Formula	Symmetry	Theory	Remark	Minimum lattice thermal conductivity [W/m-K]
BaBiAlO<sub>4</sub>	P2<sub>1</sub>/m, No. 11	ML-r2SCAN	-	0.560
C12H12PO6	P21/c	ML-r²SCAN+rVV10	-	1.00
cesium fluoride (CsF)	Fm-3m, No. 225	ML-r²SCAN+rVV10	-	0.365
Sc<sub>2</sub>ZnGe<sub>2</sub>	P4/mbm, No. 127	ML-r2SCAN	probably metallic, and in good metals electrons carry most of the heat	0.98
SrPd<sub>2</sub>ZnMn<sub>2</sub>	P-3m1, No. 164	ML-r2SCAN	probably metallic, and in good metals electrons carry most of the heat	0.608
hafnium carbide (HfC)	P-6m2, No. 187	ML-r2SCAN	probably metallic, and in good metals electrons carry most of the heat	1.37
CaMnGe2	P21/m	ML-r2SCAN	probably metallic, and in good metals electrons carry most of the heat	0.702
C<sub>17</sub>H<sub>11</sub>SrO<sub>11</sub>	P-1, No. 2	ML-r²SCAN+rVV10	-	1.07
Sr<sub>2</sub>LaBiN	P4/mmm, No. 123	ML-r²SCAN+rVV10	probably metallic, and in good metals electrons carry most of the heat	0.542
NiRhZn<sub>2</sub>	Fm-3m, No. 225	ML-r2SCAN	probably metallic, and in good metals electrons carry most of the heat	1.11
Ba<sub>3</sub>Rh	Cmcm, No. 63	ML-r2SCAN	probably metallic, and in good metals electrons carry most of the heat	0.209
manganese orthotitanate (Mn<sub>2</sub>TiO<sub>4</sub>)	Imma, No. 74	ML-r²SCAN+U	-	1.50
C<sub>15</sub>H<sub>10</sub>Br<sub>2</sub>O	P-1, No. 2	ML-r²SCAN+rVV10	-	0.688
Ca<sub>8</sub>Fe<sub>5</sub>Al<sub>3</sub>Se<sub>20</sub>	P1, No. 1	ML-r²SCAN+U	-	0.478
K2Rb3Al5O10	R-3	ML-r2SCAN	-	1.08
Y<sub>2</sub>Zr<sub>2</sub>C<sub>3</sub>	C2/m, No. 12	ML-r2SCAN	probably metallic, and in good metals electrons carry most of the heat	1.25
TlBi<sub>2</sub>	P-3m1, No. 164	ML-r2SCAN	probably metallic, and in good metals electrons carry most of the heat	0.238
KAlBi	Pbcm, No. 57	ML-r2SCAN	-	0.318
La<sub>6</sub>Ag<sub>9</sub>Pd<sub>5</sub>Au<sub>6</sub>	Immm, No. 71	ML-r2SCAN	probably metallic, and in good metals electrons carry most of the heat	0.473
La<sub>2</sub>Cu<sub>4</sub>AuGe<sub>3</sub>	P-4m2, No. 115	ML-r2SCAN	probably metallic, and in good metals electrons carry most of the heat	0.693
TaNb<sub>4</sub>Cu<sub>4</sub>Pd<sub>4</sub>	I4/m, No. 87	ML-r2SCAN	probably metallic, and in good metals electrons carry most of the heat	0.92
Ag<sub>5</sub>Au<sub>6</sub>In	Immm, No. 71	ML-r2SCAN	probably metallic, and in good metals electrons carry most of the heat	0.477
Sc<sub>5</sub>TiNi<sub>4</sub>	P4/mmm, No. 123	ML-r2SCAN	probably metallic, and in good metals electrons carry most of the heat	0.99
ZrCoIrSn	F-43m, No. 216	ML-r2SCAN	-	0.86
CaLa2Cu2O6	C2/c	ML-r2SCAN	-	1.18
NaGeC<sub>6</sub>Br<sub>4</sub>O<sub>4</sub>	Imm2, No. 44	ML-r2SCAN	-	0.414
V<sub>8</sub>Ga<sub>4</sub>SbN<sub>3</sub>	P-3m1, No. 164	ML-r2SCAN	probably metallic, and in good metals electrons carry most of the heat	1.33
Ca<sub>8</sub>La<sub>4</sub>Ga<sub>3</sub>Ag<sub>3</sub>Au<sub>6</sub>	P4/mmm, No. 123	ML-r2SCAN	probably metallic, and in good metals electrons carry most of the heat	0.412
Ni8Pt	I4/mmm	ML-r2SCAN	probably metallic, and in good metals electrons carry most of the heat	1.32
Y<sub>5</sub>In<sub>2</sub>Ge<sub>2</sub>	Cmce, No. 64	ML-r2SCAN	probably metallic, and in good metals electrons carry most of the heat	0.555
C19H18FNO	P21	ML-r²SCAN+rVV10	-	0.96
CaAs<sub>2</sub>O<sub>6</sub>	P4<sub>2</sub>/mnm, No. 136	ML-r2SCAN	-	2.01